ML estimates (not first-principles results).

ML-r2SCAN gives Th6AlGe2Ir9 (R-3m) a Drude plasma frequency of 3.29 eV.